Source of all values: a machine-learned model estimating the named method's output, not calculations or measurements. Some random noise has been added.

For the nearest-neighbour configuration of an extra Hf atom between lattice sites and the Nb_i defect in bulk 2H-WSe2, estimated HSE06 gives the binding energy (separated minus paired, all defects neutral) as 1.2 eV.
With exchange and correlation described by estimated HSE06, the neutral binding energy (referenced to the two isolated neutral defects, positive if pairing is favoured) for C on the Sn sublattice and the Li_i defect on neighbouring sites in litharge-type SnO is 1.6 eV.
For reference, the estimated HSE06 neutral-pair binding energy for 4H-SiC containing the Co_Si substitutional defect and the V_C defect as nearest neighbours is about 3.4 eV.
For the first-neighbour pair formed by one Te atom in place of a host S atom and the Co-on-Zn substitution in zinc-blende ZnS, we find the estimated HSE06 defect binding energy (pair and separate parts all uncharged, positive means bound) to be 0.97 eV.
Here the pairing energy (isolated neutral defects minus neutral pair, positive if bound) for a complex of the Bi-on-P substitution and O at an interstitial site at nearest-neighbour separation in InP is given by estimated HSE06 as 0.3 eV.
Estimated HSE06 | an extra Pd atom between lattice sites in the first coordination shell of Sb substituting for S in zinc-blende ZnS | defect binding energy (pair and separate parts all uncharged, positive means bound) | 2.5 eV
The estimated HSE06 number for the binding energy (cost of moving the two defects far apart, all species neutral) of a complex of the P-on-N substitution and Bi occupying one N site at nearest-neighbour separation in bulk hexagonal BN is about 0.97 eV.
The short answer is that the estimated HSE06 association energy (energy released on pairing, with all species neutral) for a complex of Cd on the Zn sublattice and interstitial Ni at nearest-neighbour separation in ZnS (F-43m) is 1.2 eV.
